Surrogate-model predictions

## rhombohedral lithium metatantalate (R3c), La interstitial migration, +3 charge state
surrogate r2SCAN meta-GGA results
migration barrier: 2.48 eV

## tetragonal zirconium oxide (P4₂/nmc), vanadium interstitial migration, +2 charge state
ML-predicted HSE06 hybrid DFT results
migration barrier: 2.37 eV

## aluminium arsenide (AlAs), C interstitial migration, +2 charge state
ML-predicted HSE06 hybrid DFT results
migration barrier: 1.06 eV

## corundum aluminium oxide (R3̄c), C interstitial migration, +2 charge state
surrogate r2SCAN meta-GGA results
migration barrier: 2.9 eV

## monoclinic HfO2 (P21/c), Nb on Hf's site next to interstitial Fe
ML-HSE06 hybrid DFT results
pair binding energy for (Nb_Hf-Feᵢ)[−] formed from Nb_Hf[−] + Feᵢ[0] (positive = bound): 0.39 eV

## hafnon (hafnium(IV) silicate), Fe on the Hf site next to an interstitial Cl atom (Fe_Hf–Clᵢ)
ML-predicted HSE06 hybrid DFT results
remark: shallow levels aren't counted
(2−/3−) defect level above the top of the valence band: 5.02 eV

## magnesium monoxide (MgO), Al on the Mg site next to Cd on the Mg site (AlMg–CdMg)
ML-estimated HSE06 hybrid DFT results
remark: shallow levels aren't counted
(+/0) defect level above the top of the valence band: 5.94 eV

## zircon-type ZrSiO₄, interstitial Co atom next to a native O interstitial (Coᵢ–Oᵢ)
estimated HSE06 hybrid DFT results
pair binding energy for neutral defects (positive = bound): 4.32 eV

## α-quartz germanium oxide, C on the Ge site next to In on the Ge site (CGe–InGe)
estimated HSE06 hybrid DFT results
remark: shallow levels aren't counted
(0/−) defect level below the bottom of the conduction band: 3.71 eV

## Y2O3 (Ia-3), P migration by the interstitial mechanism, bixbyite, charge +3
estimated r2SCAN meta-GGA results
migration barrier: 1.93 eV

## zinc-blende SiGe (F4̄3m), Au on the Ge site next to Be on the Ge site (AuGe–BeGe), chemically ordered alloy
surrogate HSE06 hybrid DFT results
pair binding energy for (Au_Ge-Be_Ge)[0] formed from Au_Ge[+] + Be_Ge[2−] + h⁺ (positive = bound): 0.76 eV

## α-quartz silicon(IV) oxide (P3₂21), interstitial K atom next to a native O interstitial (Kᵢ–Oᵢ)
ML-predicted HSE06 hybrid DFT results
remark: shallow levels aren't counted
(+/0) defect level above the top of the valence band: 2.78 eV

## c-indium sesquioxide, Ga on the O site next to Sc on the In site (GaO–ScIn)
surrogate HSE06 hybrid DFT results
pair binding energy for (Ga_O-Sc_In)[5+] formed from Ga_O[5+] + Sc_In[0] (positive = bound): 0.57 eV

## gallium mononitride (GaN), Mn on the Ga site next to S on the N site (MnGa–SN)
ML-predicted HSE06 hybrid DFT results
pair binding energy for neutral defects (positive = bound): 2.45 eV

## hafnium zirconate (HfZrO₄) (Pc), Ge on the Zr site next to a Zr vacancy (GeZr–VZr), chemically ordered alloy
surrogate HSE06 hybrid DFT results
pair binding energy for neutral defects (positive = bound): 0.71 eV

## aluminium nitride (AlN), Si interstitial migration, +2 charge state
ML-r2SCAN meta-GGA results
migration barrier: 1.35 eV

## elemental silicon (Si), substitutional Au next to substitutional Zr (AuSi–ZrSi)
ML-estimated HSE06 hybrid DFT results
pair binding energy for (Au_Si-Zr_Si)[+] formed from Au_Si[+] + Zr_Si[0] (positive = bound): 0.75 eV

## CaF2 (Fm-3m), Mn on Ca's site next to O on F's site
estimated HSE06 hybrid DFT results
pair binding energy for (Mn_Ca-O_F)[−] formed from Mn_Ca[0] + O_F[−] (positive = bound): 0.52 eV

## CuAu-type InGaAs₂, K on the Ga site next to an interstitial Cl atom (K_Ga–Clᵢ), chemically ordered alloy
estimated HSE06 hybrid DFT results
remark: shallow levels aren't counted
(0/−) defect level above the top of the valence band: 0.17 eV

## zinc-blende GaP (F-43m), Hf on Ga's site next to a vacancy of Ga
ML-HSE06 hybrid DFT results
pair binding energy for neutral defects (positive = bound): 2.34 eV

## 2H-tungsten(IV) selenide, Ba on the W site next to Mo on the W site (BaW–MoW)
ML-estimated HSE06 hybrid DFT results
remark: shallow levels aren't counted
(+/0) defect level below the bottom of the conduction band: 1.3 eV

## 4H-carborundum, interstitial K atom next to an interstitial Ni atom (Kᵢ–Niᵢ)
ML-estimated HSE06 hybrid DFT results
pair binding energy for (Kᵢ-Niᵢ)[+] formed from Kᵢ[+] + Niᵢ[0] (positive = bound): 0.3 eV

## BN (F-43m), Mg on B's site next to interstitial Ni
estimated HSE06 hybrid DFT results
pair binding energy for neutral defects (positive = bound): 4.22 eV

## wurtzite BeO (P63mc), Li on Be's site next to a vacancy of Be
ML-HSE06 hybrid DFT results
remark: shallow levels aren't counted
(+/0) defect level above the top of the valence band: 0.71 eV

## tetragonal tin(II) oxide (P4/nmm), vanadium interstitial migration, +2 charge state
estimated HSE06 hybrid DFT results
migration barrier: 0.92 eV

## metallic rhodium (Rh), diffusion of Rh-site Re via Rh vacancies
ML-predicted r2SCAN meta-GGA results
migration barrier: 1.94 eV

## hexagonal lanthanum(III) oxide, Ag on the La site next to I on the O site (AgLa–IO)
estimated HSE06 hybrid DFT results
pair binding energy for (Ag_La-I_O)[+] formed from Ag_La[0] + I_O[+] (positive = bound): 2.09 eV

## gallium monoarsenide (GaAs), interstitial Cl atom next to an interstitial Mn atom (Clᵢ–Mnᵢ)
ML-estimated HSE06 hybrid DFT results
pair binding energy for (Clᵢ-Mnᵢ)[0] formed from Clᵢ[−] + Mnᵢ[+] (positive = bound): 0.97 eV

## β-Ga2O3 (C2/m), As on O's site next to Mo on Ga's site
ML-HSE06 hybrid DFT results
pair binding energy for (As_O-Mo_Ga)[+] formed from As_O[0] + Mo_Ga[+] (positive = bound): 1.01 eV

## InGaZnO4 (P2/m), W on In's site next to interstitial Cr, an ordered alloy
surrogate HSE06 hybrid DFT results
pair binding energy for (W_In-Crᵢ)[6+] formed from W_In[3+] + Crᵢ[3+] (positive = bound): -1.97 eV

## rutile titanium(IV) oxide (P4₂/mnm), La on the Ti site next to Mg on the Ti site (LaTi–MgTi)
ML-predicted HSE06 hybrid DFT results
pair binding energy for (La_Ti-Mg_Ti)[3−] formed from La_Ti[−] + Mg_Ti[2−] (positive = bound): -0.07 eV

## cuprite (dicopper oxide), In on the Cu site next to an interstitial C atom (In_Cu–Cᵢ)
ML-estimated HSE06 hybrid DFT results
pair binding energy for (In_Cu-Cᵢ)[2+] formed from In_Cu[+] + Cᵢ[+] (positive = bound): -0.33 eV